Estimates, from a fitted model

# ML-estimated bulk modulus B [GPa]; ML-estimated hardness [HV]; ML-estimated volume per atom [Å³]; ML-estimated formation enthalpy [eV/atom]; ML-estimated Young modulus [GPa]
K0.5Rb0.5MnBi: 22.8, 125, 32.3, -0.34, 32
P2Pd3O8: 41.8, 665, 13.41, -1.6, 57
Se0.08Li2.92CeBi2: 40.7, 221, 23.8, -0.8, 64
BaCoO6Ti2 [R-3c]: 124, 825, 12.00, -3.0, 160
Zn0.8Co0.2S: 74, 292, 19.55, -0.9, 80
Cd0.56Fe0.44O: 146, 490, 11.88, -1.4, 130
Ca4O3: 74, 462, 18.14, -2.7, 80
Re0.8Ir0.2: 369, 789, 14.50, -0.19, 530
LiAs2Rh2: 97, 536, 15.72, -0.59, 110
NaCoBP2O11: 38.3, 598, 12.82, -2.0, 59
YGePd3: 128, 520, 17.08, -0.9, 130
LiCo(SiO3)2: 119, 1169, 10.03, -2.6, 170
Ta0.7Fe0.3: 223, 1157, 15.88, -0.08, 250
RbGaSi2O6: 60, 888, 14.30, -2.8, 100
CsFeH4O2F4: 21.7, 176, 12.84, -1.9, 29
Cd2GeS4: 44.4, 235, 23.4, -0.67, 49